Estimates only: a machine-learned model predicted what each named method would give, and no value below is a calculation or measurement. Some random noise has been added.

Surrogate DFT-r2SCAN puts the relaxed work of separation (impurity left on the energetically preferred surface) for a layer of Ni(111) on a substrate of KTaO3(110) with 11.2 atoms of Cl per square nanometre sandwiched between them (remark: not checked against measurements) at 0.3 J/m^2.
With exchange and correlation described by surrogate DFT-HSE06, the binding energy (positive if they attract) (between neutral defects) for the tin–zirconium complex (Sn_Ti–Zr_Ti) in anatase (titanium(IV) oxide) is 0.39 eV.
The bulk-to-interface transfer energy (dopant energy at the best interface site minus that in the semiconductor) for an interstitial vanadium atom at the NiSi/Ge(100) interface (remark: an idealized interface), according to surrogate DFT-r2SCAN, is -2.5 eV.
The entry for the vacancy-centred SC3V cluster in diamond cubic Si (Fd-3m) (remark: all defects neutral) records the surrogate DFT-HSE06 total cluster binding energy as 4.4 eV.
For a system consisting of a complex of interstitial Au and substitutional Nb on the Si site in zinc-blende SiGe (an ordered alloy), the surrogate DFT-HSE06 association energy (positive if bound) for neutral pair from neutral constituents is 1.2 eV.
Method: surrogate DFT-r2SCAN; property: interfacial dopant segregation energy; structure: the amorphous La2O3/Si(100) heterointerface hosting the Mo_i defect (remark: an idealized interface; a learned potential made the glass); value: -0.34 eV.
Density functional theory with surrogate r2SCAN+rVV10 puts the relaxed adhesion energy (work per area to split the interface, minimized over which surface keeps the impurity) for Rh(001) bonded to LiNbO3(11-20) with F impurities at 6.1e14 cm⁻² in between (remark: this method failed a lab check: a work of adhesion's change between two substrates) at 2.05 J/m^2.
For W on Ge's site next to interstitial S in zinc-blende SiGe (F-43m, an ordered alloy), the surrogate DFT-HSE06 binding energy (neutral defects, > 0 is attractive) is 2.0 eV.
The relaxed work of separation (impurity left on the energetically preferred surface) obtained with surrogate r2SCAN+rVV10 for CuZn(110) in contact with Ni2Si(210) across an interface containing 8.1e14 H atoms per square centimetre (remark: this method has passed no lab check, and failed one on pairs that react) is 2.15 J/m^2.
For the Ga(Ge)–Cl(O) pair in α-quartz germanium dioxide, the binding energy (neutral defects, energy cost of separating the pair) expected from surrogate DFT-HSE06 is about 5.0 eV.
At the surrogate DFT-r2SCAN level, the segregation energy per dopant atom for substitutional Sb at the junction of Y5Si3 and Ge(100) (remark: an idealized interface) is -0.9 eV.
Surrogate DFT-HSE06 predicts the binding energy (positive if they attract) (between neutral defects) for the hafnium-strontium pair (Hf_{i}–Sr_{Si}) in β-silicon nitride (P63/m) to be 9.7 eV.
As for the complex formed when an interstitial Ta atom joins a vacancy decorated with three Al on adjacent substitutional sites in Ge, the sequential binding energy (energy with which the preformed neutral cluster holds one further neutral interstitial) with surrogate DFT-HSE06 comes out at 2.6 eV.
Note that the surrogate DFT-r2SCAN segregation energy (final minus initial energy as the dopant leaves the semiconductor interior for the best interface site) for a substitutional Sb atom at the interface of Sb on SiGe(110) (remark: an idealized interface) is about -0.8 eV.
Modelling a Zr interstitial neighboring substitutional In in Ge with surrogate DFT-HSE06, one finds that the association energy (neutral defects, > 0 is attractive) is about 1.71 eV.
The surrogate DFT-HSE06 number for the binding energy (positive if they attract) (between neutral defects) of Ag_i-Mn_Si in Si is about 2.1 eV.
For Be on a host lattice site located at the SiGe(100)/Cr3Ge (A15) boundary (remark: an idealized interface), we find the surrogate DFT-r2SCAN interface segregation energy to be -0.8 eV.
